At the ML-r2SCAN+rVV10 level, Se58Sb35Ta7 glass (remark: a learned potential made the glass) shows a tensile modulus of 21 GPa.
At the ML-r2SCAN+rVV10 level, Te55Sb32Ge13 glass (remark: a learned potential made the glass) shows a tensile modulus of 22 GPa.
At the ML-r2SCAN+rVV10 level, SiO2-Y2O3-SrO glass (molar ratio 61.3:22.7:16) (remark: a learned potential made the glass) shows a tensile modulus of 84 GPa.
According to ML-r2SCAN+rVV10, TiO2-ZrO2 glass (27 mol% ZrO2, balance TiO2) (remark: a learned potential made the glass) has a tensile modulus of 129 GPa.